Estimates, from a fitted model

# ML-estimated band gap [eV]; ML-estimated Young modulus [GPa]; ML-estimated melting point T_m [K]; ML-estimated bulk modulus [gigapascals]; ML-estimated Debye temperature [K]
Mn2CSN2 | 3.05 78 1300 69 365
K2AuAsS3.94O0.06 | 2.04 22.4 820 19 175
InW0.05Mo0.95HSeO7 | 3.93 48.4 900 37 271
Ir0.67S1.92Te0.08 | 1.42 163 1400 110 342
K2Li4Sc2Se5O17 | 5.18 58 1000 37 349
Rb2PbBr5.27I0.73 | 2.12 16.0 770 13 113
LaSiAgTe4 | 1.30 40.2 1200 31 166
AlVTe1.2W0.8O8 | 2.82 91 1200 51 357